Estimated by a model fitted to DFT

Crystal & Functional & Remark & Interface separation energy [J m-2] \\
\hline
P6/mmm HfB2(10-11) on Fm-3m Ag(111) & estimated r2SCAN+rVV10 & - & 2.27 \\
Hf₅Si₃ (101̄0)/cubic lanthanum oxide (110) & estimated r2SCAN+rVV10 & this method failed a lab check: work of separation & 2.16 \\
thorium monoselenide (100)/TaMoN (001) & estimated r2SCAN+rVV10 & - & 1.52 \\
TiW (110) [bcc (110)]/indium monotelluride (110) & estimated r2SCAN+rVV10 & - & 2.57 \\
Cmcm VB(010) on I41/amd ThSiO4(110) & estimated r2SCAN+rVV10 & this method failed a lab check: work of separation & 1.78 \\
P-6m2 MoP(10-10) on I4/mcm Mo5Si3(100) & estimated r2SCAN+rVV10 & - & 3.53 \\
TiPtSn (100)/PtGeSe (010) & estimated r2SCAN+rVV10 & - & 2.1 \\
iridium (100)/NaInSe₂ (112̄0) & estimated r2SCAN+rVV10 & this method failed a lab check: work of separation & 2.22 \\
Cmmm Ta5B6(010) on Pm-3m HfRu(110) & estimated r2SCAN+rVV10 & - & 5.43 \\
potassium bromide (110)/cubic gallium nitride (110) & estimated r2SCAN+rVV10 & - & 0.7 \\
magnesium germanium arsenide (001)/germanium monosulfide (100) & estimated r2SCAN+rVV10 & - & 0.47 \\
hafnium (0001)/SrPd₂ (111) & estimated r2SCAN+rVV10 & - & 2.63 \\
zirconium molybdate (001)/thulium oxyiodide (001) & estimated r2SCAN+rVV10 & - & 0.2 \\
indium antimonide (110)/hafnium triselenide (001) & estimated r2SCAN+rVV10 & - & 0.23 \\
dysprosium (0001)/rubidium selenide (111) & estimated r2SCAN+rVV10 & this method failed a lab check: work of separation & 0.5 \\
Ir₃Ge₇ (100)/cubic lead titanate (100) & estimated r2SCAN+rVV10 & this method failed a lab check: work of separation & 1.05 \\
V₃B₄ (001)/triiron aluminide (111) & estimated r2SCAN+rVV10 & - & 5.41 \\
Pnma SrCO3(001) on Pnma Ca2GeO4(010) & estimated r2SCAN+rVV10 & - & 1.28 \\
bismuth oxyfluoride (001)/neodymium aluminate (011̄2) & estimated r2SCAN+rVV10 & - & 1.19 \\
Nb₄N₅ (001)/V₃B₄ (001) & estimated r2SCAN+rVV10 & - & 2.96 \\
dititanium carbide (100)/ThRh₃ (110) & estimated r2SCAN+rVV10 & - & 4.78 \\
magnesium aluminate (110)/cubic lanthanum oxide (110) & estimated r2SCAN+rVV10 & - & 1.51 \\
indium (101)/Nb₂₁S₈ (100) & estimated r2SCAN+rVV10 & - & 2.16 \\
scandium trialuminide (111)/A15 tungsten (100) & estimated r2SCAN+rVV10 & - & 4.2 \\